Values estimated by a neural network for real and hypothetical materials (not simulated directly):

crystal	symmetry	case	functional	γ$_{surf}$ [J/m2]
MnV22PdSe4S24	Pm	(010) surface	ML-r²SCAN	0.78
orthorhombic ZrTc$_4$Ge$_2$	#65	(221) face	ML-r²SCAN	1.89